Machine-learning estimates, not calculations

ML-estimated HSE06 hybrid DFT run on α-alumina in R-3c, No. 167, C_Al–Cu_i complex (remark: shallow levels aren't counted) finished: (3-/2-) defect level above the top of the valence band = 7.05 eV